Estimated by a model fitted to DFT

ML-estimated HSE06 gives arsenic at a carbon site beside silver in place of one carbon atom in C in Fd-3m (remark: shallow levels aren't counted) a transition level for +1/0 relative to the VBM of 0.48 eV. ML-estimated HSE06 gives the C-on-O substitution adjacent to the Cu-on-Zr substitution in ZrSiO4 in I41/amd (remark: shallow levels aren't counted) a transition level above valence band (+3/+2) of 1.93 eV. ML-HSE06 gives P at a site normally held by O next to the W-on-Hf substitution in monoclinic HfO2 in P21/c (remark: shallow levels aren't counted) an energy of the +7/+5 transition above the valence band top of 1.52 eV. estimated HSE06 predicts that the nearest-neighbour pair of W substituting for Al and an interstitial N atom in alpha-Al2O3 (remark: shallow levels aren't counted) has a thermodynamic 0/-1 level above the valence band of 5.88 eV. ML-estimated HSE06 gives the Br_Si-F_i complex in 4H-SiC (remark: shallow levels aren't counted) a +2/+1 ionization level above the VBM of 1.51 eV. ML-HSE06 predicts that the first-neighbour pair formed by Zr substituting for Si and the Sr_Si substitutional defect in α-quartz SiO2 (remark: shallow levels aren't counted) has a location of ε(-1/-2) above the valence band edge of 3.59 eV. surrogate HSE06 predicts that In on O's site next to Se on O's site in bixbyite In2O3 (remark: shallow levels aren't counted) has a +1/0 ionization level above the VBM of 2.28 eV. ML-HSE06 predicts that Re on the Ti sublattice and a single Re atom replacing Ti side by side in antiferrodistortive SrTiO3 (remark: shallow levels aren't counted) has a transition level above valence band (+3/+2) of 2.55 eV. estimated HSE06 predicts that one Li atom in an interstitial position with the Cl-on-N substitution as its nearest neighbour in wurtzite AlN (remark: shallow levels aren't counted) has a 0/-1 level relative to the VBM of 5.55 eV. ML-predicted HSE06 gives the Sn_Ce-Co_i complex in fluorite CeO2 (remark: shallow levels aren't counted) a thermodynamic +2/+1 level above the valence band of 2.35 eV. estimated HSE06 gives a nearest-neighbor pair of Fe replacing a Ga atom and a C atom occupying an O site in beta-Ga2O3 in C2/m (remark: shallow levels aren't counted) a -1/-2 charge-state transition energy above the VBM of 4.17 eV. ML-HSE06 gives Y at a site normally held by Ga adjacent to Sr occupying one Ga site in zinc-blende GaP (remark: shallow levels aren't counted) a +1/0 thermodynamic level (from VBM) of 0.1 eV. surrogate HSE06 predicts that the Ta-on-Zn substitution as a nearest neighbour of Mg on the In sublattice in crystalline InGaZnO4, with Ga and Zn ordered in rows (remark: shallow levels aren't counted) has a transition level above valence band (+2/+1) of 2.7 eV. ML-HSE06 gives a single Sc atom replacing Zr immediately neighbouring a single Zr atom replacing O in monoclinic ZrO2 in P21/c (remark: shallow levels aren't counted) a transition level above valence band (-1/-2) of 4.84 eV. ML-predicted HSE06 predicts that lanthanum in place of one germanium atom paired with tin substituting for germanium in alpha-quartz GeO2 (remark: shallow levels aren't counted) has a transition level above valence band (+1/0) of 1.41 eV. surrogate HSE06 gives Ca on Zr's site next to W on Hf's site in HfZrO4 in Pc (an ordered alloy) (remark: shallow levels aren't counted) a -2/-3 level, VBM-referenced of 5.02 eV.